Estimates, from a fitted model

Table. ML-estimated melting point T_m [K].
NaZrSeN: 1694
K8SnO6: 1147
RbAlH4: 504
CaVF7: 684
Li7In2: 709
FeSnZn: 985
SbGa2: 532
GeSO4: 639
NdTmO3: 2465
AlCdInTe4: 1120
LuAu3: 1664
YRu2: 2009
Lu3FeO6: 2240
RbAlI4: 602
HgHo2Se4: 1609
BiBAu6O12: 1011
Ag3S3N: 695
TcAgS4: 1021
SOF2: 164
AsO: 645
Nb3S8: 1340
CaPb: 1266
MoAgAs [Pnma]: 1315
AlC: 2133